Output of a DFT surrogate for possibly hypothetical materials (not calculations)

With ML-r2SCAN meta-GGA, we obtain for Sr2Ag3Mg6 (R-3m) an imaginary part of the interband dielectric function at 0.5 eV of 114.

Calculations on LiHf₃Be₂Ni₂S₁₀ (R3̄m, No. 166) with ML-r2SCAN+rVV10 yield an imaginary part of the interband dielectric function at 0.5 eV of 6.7.

With ML-r2SCAN meta-GGA, we obtain for Zr4RuAu (Cmmm) an imaginary part of the interband dielectric function at 0.5 eV of 62.

With ML-r2SCAN meta-GGA, we obtain for CuAu₈ (C2/m, No. 12) an imaginary part of the interband dielectric function at 0.5 eV of 42.2.

With ML-r2SCAN meta-GGA, we obtain for NiRhIn₄ (I4/mcm, No. 140) an imaginary part of the interband dielectric function at 0.5 eV of 100.

With ML-r2SCAN meta-GGA, we obtain for Pt₂Zn₅ (C2/c, No. 15) an imaginary part of the interband dielectric function at 0.5 eV of 80.

With ML-r2SCAN meta-GGA, we obtain for YCu₄Zn (F4̄3m, No. 216) an imaginary part of the interband dielectric function at 0.5 eV of 44.6.

Calculations on La2Pt8P (Amm2) with ML-r2SCAN meta-GGA yield an imaginary part of the interband dielectric function at 0.5 eV of 63.

With ML-r2SCAN meta-GGA, we obtain for Sc₂SB₂ (P4/mbm, No. 127) an imaginary part of the interband dielectric function at 0.5 eV of 24.1.

Calculations on AlTi₄N₂S (P6̄m2, No. 187) with ML-r2SCAN meta-GGA yield an imaginary part of the interband dielectric function at 0.5 eV of 50.

With ML-r2SCAN meta-GGA, we obtain for Sr₃In₄Ge₁₂Pt₉O₃₈ (Im3̄, No. 204) an imaginary part of the interband dielectric function at 0.5 eV of 5.4.

Calculations on BaPtBi (P6̄m2, No. 187) with ML-r2SCAN meta-GGA yield an imaginary part of the interband dielectric function at 0.5 eV of 5.6.

Calculations on Be2FeIrPd3 (P-62m) with ML-r2SCAN meta-GGA yield an imaginary part of the interband dielectric function at 0.5 eV of 62.

With ML-r2SCAN meta-GGA, we obtain for Ti₂InGa₁₆Ag₃ (P31m, No. 157) an imaginary part of the interband dielectric function at 0.5 eV of 137.

Calculations on Ca3NiCu (I4mm) with ML-r2SCAN meta-GGA yield an imaginary part of the interband dielectric function at 0.5 eV of 59.

Calculations on Hf2TiZn (P4/mmm) with ML-r2SCAN meta-GGA yield an imaginary part of the interband dielectric function at 0.5 eV of 56.

With ML-r2SCAN meta-GGA, we obtain for Ta₂Mg₃Al (Cmmm, No. 65) an imaginary part of the interband dielectric function at 0.5 eV of 47.

Calculations on ErCu2Ga2 (P4/nmm) with ML-r2SCAN meta-GGA yield an imaginary part of the interband dielectric function at 0.5 eV of 63.

Calculations on Sr₅Mg₃Pt₂Rh₁₀ (P3̄m1, No. 164) with ML-r2SCAN meta-GGA yield an imaginary part of the interband dielectric function at 0.5 eV of 78.

Calculations on Lu₄Cr₃Ga₁₂W (Imm2, No. 44) with ML-r2SCAN meta-GGA yield an imaginary part of the interband dielectric function at 0.5 eV of 50.

With ML-r2SCAN meta-GGA, we obtain for Be₄HfGa₅ (P4/mmm, No. 123) an imaginary part of the interband dielectric function at 0.5 eV of 69.

With ML-r2SCAN meta-GGA, we obtain for SrCu₂Sn₅ (Immm, No. 71) an imaginary part of the interband dielectric function at 0.5 eV of 104.

Calculations on Y₂NiHf₃Ge₄ (P4̄m2, No. 115) with ML-r2SCAN meta-GGA yield an imaginary part of the interband dielectric function at 0.5 eV of 47.

With ML-r2SCAN meta-GGA, we obtain for Au₃MgCu₃ (Cmcm, No. 63) an imaginary part of the interband dielectric function at 0.5 eV of 104.